Estimated by a model fitted to DFT

At the ML-estimated r²SCAN+rVV10 level, the TiN(001)–TiSi(001) (FeB type) interface (remark: this method has passed no lab check, and failed one on pairs that react) shows an interfacial work of separation of 2.14 J m⁻².